Estimated by a model fitted to DFT

Formula & Functional & Remark & Work of separation [J/m²] \\
\hline
ZnF2(100) (P4_2/mnm)/LiNbO2(0001) (P6_3/mmc) interface & ML-estimated r²SCAN+rVV10 & - & 0.8 \\
Pnma TiB(001) on I4/mmm Gd2BiO2(103) & ML-estimated r²SCAN+rVV10 & - & 2.8 \\
P21/m ZrS3(001) on P63/mmc InSe(0001) & ML-estimated r²SCAN+rVV10 & - & 0.3 \\
AlB2(0001) (P6/mmm)/NaNO3(0001) (R-3c) interface & ML-estimated r²SCAN+rVV10 & this method failed a lab check: work of separation & 3.1 \\
CoGe2(201) (Cmce)/Nb2AlC(0001) (P6_3/mmc) interface & ML-estimated r²SCAN+rVV10 & - & 4.6 \\
KHoS2(10-14) (R-3m)/TaRuSb(110) (F-43m) interface & ML-estimated r²SCAN+rVV10 & - & 1.1 \\
TiAl(001) (P4/mmm)/Cu3TaS4(100) (P-43m) interface & ML-estimated r²SCAN+rVV10 & this method failed a lab check: work of separation & 2.9 \\
Bi(01-12) (R-3m)/V2C(010) (Pbcn) interface & ML-estimated r²SCAN+rVV10 & - & 2.6 \\
Ba2ZnN2(101) (I4/mmm)/SrMg2N2(0001) (P-3m1) interface & ML-estimated r²SCAN+rVV10 & - & 0.8 \\
ZnSnAs2(110) (I-42d)/KInTe2(110) (I4/mcm) interface & ML-estimated r²SCAN+rVV10 & - & 0.9 \\
YNi2(100) (Fd-3m)/NaBr(110) (Fm-3m) interface & ML-estimated r²SCAN+rVV10 & this method failed a lab check: work of separation & 0.7 \\
C40-structured TaSi2(0001) with a W(110) overlayer & ML-estimated r²SCAN+rVV10 & this method has passed no lab check, and failed one on pairs that react & 5.1 \\
Cd(10-10) (P6_3/mmc)/NiSb(10-10) (P6_3/mmc) interface & ML-estimated r²SCAN+rVV10 & - & 1.3 \\
CaBr2(010) (Pnnm)/CdZnTe2(100) (P-4m2) [zincblende (110)] interface & ML-estimated r²SCAN+rVV10 & - & 0.6 \\
LaS(100) (Fm-3m)/Pb2ZrTiO6(110) (I4mm) [perovskite (100)] interface & ML-estimated r²SCAN+rVV10 & this method failed a lab check: work of separation & 2.4 \\
Ru(10-10) (P6_3/mmc)/Mo(100) (Im-3m) interface & ML-estimated r²SCAN+rVV10 & - & 5.6 \\
CrB-structured VB(101) with an Y(0001) overlayer & ML-estimated r²SCAN+rVV10 & this method has passed no lab check, and failed one on pairs that react & 3.2 \\
P-3m1 ZrSe2(0001) on P42/mnm MgF2(110) & ML-estimated r²SCAN+rVV10 & - & 0.2 \\
V2GaC(0001) (P6_3/mmc)/ZrS3(001) (P2_1/m) interface & ML-estimated r²SCAN+rVV10 & this method failed a lab check: work of separation & 3.5 \\
I4/mmm Pt2Si(101) on P42/mnm GeO2(100) & ML-estimated r²SCAN+rVV10 & this method failed a lab check: work of separation & 0.5 \\
MgPd(100) (Pm-3m)/Cu3NbSe4(100) (P-43m) interface & ML-estimated r²SCAN+rVV10 & this method failed a lab check: work of separation & 1.4 \\
IrO2(110) (P4_2/mnm)/PdSb2(110) (Pa-3) interface & ML-estimated r²SCAN+rVV10 & - & 2.1 \\
TlInSe2(110) (I4/mcm)/CaZn2As2(10-11) (P-3m1) interface & ML-estimated r²SCAN+rVV10 & - & 0.5 \\
V3B4(001) (Immm)/BaSnO3(100) (Pm-3m) interface & ML-estimated r²SCAN+rVV10 & this method failed a lab check: work of separation & 3.8 \\